Predictions of a model fitted to DFT for real and hypothetical materials:

When amorphous Al66Ta24B10 oxide is calculated with ML-r²SCAN with HSE06's shift (remark: a learned potential made the glass; this method failed a lab check), the predicted band gap energy by the Tauc method is 5.0 eV.
We ran ML-r²SCAN with HSE06's shift on amorphous Cu95Al5 oxynitride with 33% N (remark: a learned potential made the glass; this method failed a lab check) and found that its predicted band gap energy by the Tauc method is 2.5 eV.
When amorphous Y$_{0.69}$Zr$_{0.31}$O$_{x}$N$_{y}$ (N/(N+O) = 0.33) is calculated with ML-r²SCAN with HSE06's shift (remark: a learned potential made the glass; this method failed a lab check), the predicted band gap energy by the Tauc method is 3.4 eV.
When amorphous Ge$_{34}$S$_{6}$Se$_{49}$Te$_{11}$ is calculated with ML-r²SCAN with HSE06's shift (remark: a learned potential made the glass; this method failed a lab check), the predicted band gap energy by the Tauc method is 1.2 eV.
When amorphous Si87Al13 oxynitride with 20% N is calculated with ML-r²SCAN with HSE06's shift (remark: a learned potential made the glass; this method failed a lab check), the predicted band gap energy by the Tauc method is 5.9 eV.
When amorphous Ge42As31Sb4Se23 is calculated with ML-r²SCAN with HSE06's shift (remark: a learned potential made the glass; this method failed a lab check), the predicted band gap energy by the Tauc method is 0.5 eV.
We ran ML-r²SCAN with HSE06's shift on amorphous Y$_{0.6}$Si$_{0.4}$O$_{x}$N$_{y}$ (N/(N+O) = 0.5) (remark: a learned potential made the glass; this method failed a lab check) and found that its predicted band gap energy by the Tauc method is 3.9 eV.
We ran ML-r²SCAN with HSE06's shift on amorphous B55Zn45 oxide (remark: a learned potential made the glass; this method failed a lab check) and found that its predicted band gap energy by the Tauc method is 4.6 eV.